Estimates, from a fitted model

# ML-estimated thermal conductivity λ [W m⁻¹ K⁻¹]; ML-estimated bulk modulus [gigapascals]; ML-estimated atomic volume Ω [Å³]; ML-estimated formation enthalpy [eV/atom]; ML-estimated highest optical phonon frequency [cm⁻¹]
Ba4GdB3O10 1.52 80 15.16 -3.20 1250
ScSi2HO6 6.0 80 11.51 -3.07 1897
KGeCl5 0.86 10 29.4 -1.42 391
Yb0.22Sc0.78BO3 (R-3c, #167) 8.6 160 10.55 -3.36 1324
I3N 1.11 8 36.8 0.35 793
B3Ga5O12 8.0 170 9.31 -2.43 1287
CuWO2 6.4 180 11.91 -1.31 726
CuSr4O5 2.66 110 15.30 -2.61 498